ML estimates (not first-principles results):

At the ML-HSE level, KTlHg₂F₈ (P2/m, No. 10) shows an estimated band gap of 3.37 eV.

At the ML-r2SCAN+U on a learned potential's paths level, O vacancy diffusion in CuCr₂O₆(OH)₂ (P2₁/c, No. 14) (ion charge: -2, path: the easiest) shows a migration barrier of 0.75 eV.

According to ML-r2SCAN+rVV10, Zr2O2SeTe (P4mm) has a formation energy of -2.58 eV per atom.

At the ML-r2SCAN with HSE06 band edges level, VSi₂/ZnO (0001̄) (remark: this method failed a lab check) shows an electron barrier of -0.07 eV.

According to ML-r2SCAN+U, K2PuO4 (Pnma) has an estimated band gap of 1.29 eV.

At the ML-r2SCAN with HSE06 band edges level, ScAl₃/6H-SiC (0001) (remark: this method failed a lab check) shows an electron barrier of 0.81 eV.

At the ML-HSE level, amorphous Si₀.₅₇Al₀.₄₃O₁.₁₂₇N₀.₄₃₈ (remark: a learned potential made the glass) shows an estimated gap with tail states of 4.59 eV.

At the ML-r²SCAN level, Hf2Al6Zn3Cu2Sn (P4/m) shows a formation energy of -0.22 eV per atom.

According to ML-r²SCAN, crystalline Hf3TiN4 on amorphous ZrO2 with 7 O/nm² between them (remark: a learned potential made the glass) has a unrelaxed work of separation of 5.38 J/m².

According to ML-r²SCAN, the (132) surface of Fe3Pd5 (Cmmm) has a surface energy of 1.69 J/m².

At the ML-r²SCAN level, amorphous 46ZnO-37SnO₂-17WO₃ (mol%) (remark: a learned potential made the glass) shows a static dielectric constant of 14.8.

According to an ML model of a dielectric-dependent hybrid + spin-orbit coupling, PbHfO₃/BiInO₃, strained to LaScO₃ (001) (remark: this method failed a lab check) has a hole barrier from the first layer into the second of 0.04 eV.